Neural-network predictions for known or invented materials.

Crystal  Symmetry  Method  Average longitudinal optical (LO) phonon energy [meV]
BeZnSn2As4  I-4  ML-r2SCAN  28.8
Fr2KTaTe4  I-42m  ML-r2SCAN+rVV10 and r2SCAN  12.0
K6MgTe4  P6_3mc  ML-r2SCAN+rVV10 and r2SCAN  19.6
BaLaCuTeS2  Cmcm  ML-r2SCAN+rVV10 and r2SCAN  25.1
Y4O4(O2)F2  R-3m  ML-r2SCAN  60.9
Ca2Y2Sn2O9  Pbcn  ML-r2SCAN  64.9
europium(III) fluoride  R-3c  ML-r2SCAN  47.0
Ba2CaO3  Fddd  ML-r2SCAN  53.2